Surrogate-model predictions

zinc-blende CdTe, N(Te) diffusing via V(Te) [+2]
functional: ML-estimated HSE06
long-range migration barrier: 1.41 eV

ZnTe (F-43m), migration of interstitial arsenic, zinc-blende, charge +1
functional: surrogate HSE06
migration energy: 0.51 eV

rutile GeO2, interstitial B atoms [+1]
functional: ML-HSE06
migration energy: 1.35 eV

3C-SiC, Ni_int^+2
functional: ML-r2SCAN
migration barrier: 2.74 eV